Estimates, from a fitted model

Table. ML-estimated atomic volume Ω [Å³].
LiMnPO3F3: 11.1
Eu2NBr: 24
La1.25Nd0.75W3O12: 14.5
TaO4I: 15.1
YTe2: 29
InGa1.8B0.2Au2: 19.0
MgFeH4O2F5: 10.1
Rb5C6BrNF: 24
B0.94Mn0.06: 7.2
rhombohedral LuFe3(BO3)4 (space group No. 155): 9.8
monoclinic NaBa2Ag3S5 (space group No. 12): 24
PrH3NCl3: 16.7
Sr2V2CoO8 (space group P21/c): 14.0
FeNiGe2: 13.3
CsK2ScV2O8: 16.4
Li7Al4Fe: 16.3